Learned estimates of DFT results.

Task: estimate the ML-r2SCAN result for ZrW$_2$C$_3$ (C2/m).
Answer: energy of formation -0.3 eV/atom